tetragonal Pt4MnNb5 [P4/mmm] | ML-r2SCAN | elastic constant (C11): 391 GPa
tetragonal Ag3Te12Pt2Rh [P4/nmm] | ML-r2SCAN | elastic constant (C11): 99 GPa
rhombohedral Ga8Ag3Y [R3m] | ML-r2SCAN | elastic constant (C11): 112 GPa
tetragonal AgPdBaSb2 [P4/nmm] | ML-r2SCAN+rVV10 | elastic constant (C11): 104 GPa
orthorhombic Os2YB2 [Fddd] | ML-r2SCAN | elastic constant (C11): 283 GPa
trigonal AlMg2BiTe2 [P3m1] | ML-r2SCAN+rVV10 | elastic constant (C11): 65 GPa
orthorhombic CeAsS3 [Pna2_1] | ML-r2SCAN | elastic constant (C11): 73 GPa
trigonal Ir16Zr6Ge7 [P3m1] | ML-r2SCAN | elastic constant (C11): 391 GPa
cubic Al2Ru3Y5 [I2_13] | ML-r2SCAN | elastic constant (C11): 139 GPa
tetragonal NiRuNb6 [I4/mmm] | ML-r2SCAN | elastic constant (C11): 274 GPa
tetragonal La2PRh3Si4 [P-4m2] | ML-r2SCAN | elastic constant (C11): 216 GPa
orthorhombic Nb2LaB6 [Immm] | ML-r2SCAN | elastic constant (C11): 454 GPa
tetragonal Sn13Pt4Sc7 [P4/m] | ML-r2SCAN | elastic constant (C11): 137 GPa
hexagonal Sn3Na2CO8 [P6_3/mmc] | ML-r2SCAN+rVV10 | elastic constant (C11): 183 GPa
cubic Al3Na4Si3O12Cl [P-43n] | ML-r2SCAN | elastic constant (C11): 95 GPa
tetragonal Th3Ta4Zn3GeIr [I4mm] | ML-r2SCAN | elastic constant (C11): 192 GPa
tetragonal Ga3CuPr [I4mm] | ML-r2SCAN | elastic constant (C11): 151 GPa
orthorhombic Ni4Co6Sc3Ca3As8 [Immm] | ML-r2SCAN | elastic constant (C11): 204 GPa
CrCo7 [Fm-3m] | ML-r2SCAN | elastic constant (C11): 238 GPa
tetragonal Rh4CuGaZnAl [P4/mmm] | ML-r2SCAN | elastic constant (C11): 342 GPa
hexagonal AuSn2Sc6Sr2Ba6 [P-62m] | ML-r2SCAN | elastic constant (C11): 47 GPa
monoclinic Pb2Ti3Ca2Ba3O15 [P2_1] | ML-r2SCAN | elastic constant (C11): 226 GPa
orthorhombic Al2Ni9Hf [Imma] | ML-r2SCAN | elastic constant (C11): 305 GPa
triclinic HgNi18Co6Mn12Mg3P4 [P1] | ML-r2SCAN | elastic constant (C11): 263 GPa